Surrogate-model predictions

| Crystal | Method | Remark | Result |
|---|---|---|---|
| antifluorite-type Li2O (111) covered by Mo (110) | ML-r2SCAN+rVV10 | this method failed a lab check: a work of adhesion's change between two substrates | ideal work of separation (W_sep) 0.81 J m⁻² |
| Hf3AlN (001) [Cmcm]/TiB2 (10-11) [P6/mmm] | ML-r2SCAN+rVV10 | - | separation work 3.69 J m⁻² |
| I41/amd ZrSiO4(100) on I4/mmm Sm2O2Te(101) | ML-r2SCAN+rVV10 | - | separation work 1.09 J m⁻² |
| Ba3SnO (100) [Pm-3m]/CoAl2O4 (100) [Fd-3m] | ML-r2SCAN+rVV10 | this method failed a lab check: work of separation | separation work 2.38 J m⁻² |